# Estimates from a network trained on simulations for real and hypothetical materials

CaRhPtGa2 [P4/nmm] | ML-r²SCAN | Young's modulus: 82 GPa